| formula | space group | case | functional | defect formation energy [eV] |
|---|---|---|---|---|
| K₂HfTe₃ | Cc | neutral missing K atom (v_K), in the potassium-rich limit | ML-r²SCAN | 2.6 |
| Zr8C3N | P63mc | neutral N vacancy, N-rich | ML-r²SCAN | 4.3 |
| Sr₄LaSbSe₄ | I4/mmm | neutral missing Se atom (v_Se), in the selenium-rich limit | ML-r2SCAN+rVV10 | 5.0 |
| CaPd | Cmcm | neutral Ca vacancy, Ca-rich | ML-r²SCAN | 2.9 |
| Sc₃GaO₆ | R-3 | neutral missing O atom (v_O), in the oxygen-rich limit | ML-r²SCAN | 6.1 |
| U3Ir3O11 | Pn-3 | neutral O vacancy, O-rich | ML-r²SCAN | 3.8 |
| BaMnN | Cmcm | neutral missing N atom (v_N), in the nitrogen-rich limit | ML-r²SCAN | 2.9 |
| Ir3ZnC | Pm-3m | neutral C vacancy, C-rich | ML-r²SCAN | -0.5 |
| Sr3Ag4B4 | Immm | neutral Sr vacancy, Sr-rich | ML-r²SCAN | 2.4 |
| Y2OsB6 | Pbam | neutral Os vacancy, Os-rich | ML-r²SCAN | 3.1 |
| Sr₂MgN₂ | Ibam | neutral missing N atom (v_N), in the nitrogen-rich limit | ML-r²SCAN | 2.9 |
| Li2CaSnO4 | I-4m2 | neutral O vacancy, O-rich | ML-r²SCAN | 4.5 |